Estimated by a model fitted to DFT

{"compound": "Si(110) covered by ZrSe₃(001)", "method": "ML-r2SCAN+rVV10", "interfacial work of separation [J/m2]": 1.5}
{"compound": "Si₃Ge(110) [diamond structure (100)] covered by Al(100)", "method": "ML-r2SCAN+rVV10", "remark": "this method failed a lab check: work of separation", "interfacial work of separation [J/m2]": 1.9}
{"compound": "hexagonal MoTe₂(0001) covered by InTe(100)", "method": "ML-r2SCAN+rVV10", "remark": "this method failed a lab check: work of separation", "interfacial work of separation [J/m2]": 0.3}
{"compound": "Pm-3m VTc(110) on Pbcn Mo2C(010)", "method": "ML-r2SCAN+rVV10", "interfacial work of separation [J/m2]": 5.1}
{"compound": "Hf₃Ge₂(100) covered by Cu(100)", "method": "ML-r2SCAN+rVV10", "interfacial work of separation [J/m2]": 3.3}
{"compound": "Pd₃Te₂(110) covered by ThNi₂(101̄1)", "method": "ML-r2SCAN+rVV10", "interfacial work of separation [J/m2]": 2.7}
{"compound": "Pt₂Si(101) covered by TiB₂(101̄1)", "method": "ML-r2SCAN+rVV10", "interfacial work of separation [J/m2]": 2.9}
{"compound": "RbDyO₂(101̄4) covered by RbLuO₂(0001)", "method": "ML-r2SCAN+rVV10", "interfacial work of separation [J/m2]": 0.3}
{"compound": "Fd-3m LiGa(110) on Fm-3m PbSe(110)", "method": "ML-r2SCAN+rVV10", "remark": "this method failed a lab check: work of separation", "interfacial work of separation [J/m2]": 1}
{"compound": "Im-3m Ta(100) on P4/mmm FeNi(101)", "method": "ML-r2SCAN+rVV10", "interfacial work of separation [J/m2]": 4.1}
{"compound": "CuCl(100) covered by Lu₂WO₆(100)", "method": "ML-r2SCAN+rVV10", "interfacial work of separation [J/m2]": 1}
{"compound": "AgAlTe₂(110) covered by ThTe(110)", "method": "ML-r2SCAN+rVV10", "remark": "this method failed a lab check: work of separation", "interfacial work of separation [J/m2]": 0.9}
{"compound": "CaSnF₆(112̄0) covered by TaN(101̄1) [P6̄m2]", "method": "ML-r2SCAN+rVV10", "remark": "this method failed a lab check: work of separation", "interfacial work of separation [J/m2]": 3.1}
{"compound": "CuBr(100) covered by SnO(001)", "method": "ML-r2SCAN+rVV10", "interfacial work of separation [J/m2]": 0.6}
{"compound": "LaP(100) covered by Lu(0001)", "method": "ML-r2SCAN+rVV10", "remark": "this method failed a lab check: work of separation", "interfacial work of separation [J/m2]": 2}
{"compound": "Pr₂O₂Te(101) covered by TaSi₂(0001)", "method": "ML-r2SCAN+rVV10", "remark": "this method failed a lab check: work of separation", "interfacial work of separation [J/m2]": 1.1}